Formula  Functional  Remark  Young's modulus (Y) [GPa]
melt-quenched amorphous Ta0.46Al0.46Hf0.08O2  ML-r2SCAN+rVV10  a learned potential made the glass  115
amorphous Al58W42 oxide  ML-r2SCAN+rVV10  a learned potential made the glass  69
melt-quenched amorphous Ni0.51Si0.3P0.19  ML-DFT-r2SCAN  a learned potential made the glass; the modulus is about 15% above a fully relaxed glass's  139
melt-quenched amorphous zirconium strontium oxynitride (Sr/(Zr+Sr) = 0.26, N/(N+O) = 0.26)  ML-r2SCAN+rVV10  a learned potential made the glass  108
melt-quenched amorphous zinc boron silicon oxynitride (B/(Zn+B+Si) = 0.26, Si/(Zn+B+Si) = 0.14, N/(N+O) = 0.41)  ML-r2SCAN+rVV10  a learned potential made the glass  97
melt-quenched amorphous Sn0.79Si0.13Ge0.08O2  ML-r2SCAN+rVV10  a learned potential made the glass  110
melt-quenched amorphous Ga0.47W0.26Nb0.27O2.16  ML-r2SCAN+rVV10  a learned potential made the glass  54
amorphous Si49B45Al6 oxynitride with 50% N  ML-r2SCAN+rVV10  a learned potential made the glass  116
amorphous Ga66Se13Mo16C5  ML-DFT-r2SCAN  a learned potential made the glass; the modulus is about 15% above a fully relaxed glass's  85
a-Zr0.81B0.11P0.08  ML-DFT-r2SCAN  a learned potential made the glass; the modulus is about 15% above a fully relaxed glass's  89
melt-quenched amorphous Ta0.77Zr0.23O2.39  ML-r2SCAN+rVV10  a learned potential made the glass  99
a-Fe0.72Co0.11Al0.07B0.1  ML-DFT-r2SCAN  a learned potential made the glass; the modulus is about 15% above a fully relaxed glass's  153